Machine-learning estimates, not calculations

| crystal | functional | remark | work of separation W_sep [J m-2] |
|---|---|---|---|
| C2/m TaSb2 (10-1) deposited on P-31m Ta2N (0001) | surrogate r2SCAN+rVV10 | - | 2.65 |
| fluorite-type SrF2 (110) covered by Li (110) | surrogate r2SCAN+rVV10 | this method failed a lab check: a work of adhesion's change between two substrates | 0.66 |
| Fm-3m YH2(111) on R-3m RbLaS2(0001) | surrogate r2SCAN+rVV10 | this method failed a lab check: work of separation | 0.14 |
| Fm-3m Co2FeGa (111) deposited on R-3m KNdS2 (0001) | surrogate r2SCAN+rVV10 | this method failed a lab check: work of separation | 0.55 |